Estimates for ideal, clean interfaces

ML-r²SCAN+rVV10 predicts that a hexagonal Mg(10-10)/trigonal CaZn₂As₂(10-11) junction (remark: this method failed a lab check: work of separation) has a work of separation of 0.78 J/m².
ML-r²SCAN+rVV10 gives a hexagonal TaS₂(0001)/tetragonal Co₂B(101) junction a work of separation of 1.56 J/m².
ML-r²SCAN+rVV10 predicts that an orthorhombic Ta₅B₆(010)/monoclinic TaON(100) junction (remark: this method failed a lab check: work of separation) has a work of separation of 1.81 J/m².
ML-r²SCAN+rVV10 gives Pm-3m NiAl(111) on Pm-3m CoGa(110) a work of separation of 3.21 J/m².